Machine-learning estimates, not calculations

Q: What does estimated r2SCAN+rVV10 give for orthorhombic ScGe(111) grown on hexagonal NiSb(10-10)?
A: The work of separation is 1.22 J/m².

Q: What does estimated r2SCAN+rVV10 give for orthorhombic AuSn<sub>4</sub>(110) grown on tetragonal Ti<sub>5</sub>Si<sub>4</sub>(001)?
A: The work of separation is 2.5 J/m².

Q: What does estimated r2SCAN+rVV10 give for cubic LaMg(111) grown on hexagonal Pd<sub>2</sub>Si(0001)?
A: The work of separation is 3.01 J/m².

Task: estimate the estimated r2SCAN+rVV10 result for orthorhombic WP<sub>2</sub>(010) grown on hexagonal NbSi<sub>2</sub>(0001).
Answer: work of separation 2.06 J/m²

Task: estimate the estimated r2SCAN+rVV10 result for cubic HoTl(100) grown on cubic CdF<sub>2</sub>(110) (remark: this method failed a lab check: work of separation).
Answer: work of separation 3.71 J/m²

Q: What does estimated r2SCAN+rVV10 give for cubic HoS(100) grown on cubic Na(100)?
A: The work of separation is 0.54 J/m².

Q: What does estimated r2SCAN+rVV10 give for cubic Yb(110) grown on trigonal Si<sub>3</sub>N<sub>4</sub>(10-10) (remark: this method failed a lab check: work of separation)?
A: The work of separation is 2.9 J/m².

Task: estimate the estimated r2SCAN+rVV10 result for tetragonal Mn<sub>2</sub>Au(103) grown on orthorhombic Gd<sub>3</sub>NbO<sub>7</sub>(111) (remark: this method failed a lab check: work of separation).
Answer: work of separation 1.8 J/m²

Q: What does estimated r2SCAN+rVV10 give for orthorhombic Ru<sub>2</sub>Si(001) grown on rhombohedral KPrO<sub>2</sub>(10-14) (remark: this method failed a lab check: work of separation)?
A: The work of separation is 1 J/m².

Task: estimate the estimated r2SCAN+rVV10 result for the Ca(001)/Si-terminated CoSi(111) interface (remark: this method has passed no lab check, and failed one on pairs that react).
Answer: work of separation 2.67 J/m²

Q: What does estimated r2SCAN+rVV10 give for cubic K<sub>2</sub>Se(111) grown on cubic PbF<sub>2</sub>(111)?
A: The work of separation is 0.35 J/m².

Q: What does estimated r2SCAN+rVV10 give for cubic Ti<sub>2</sub>C(100) grown on hexagonal PdTe(10-10)?
A: The work of separation is 2.22 J/m².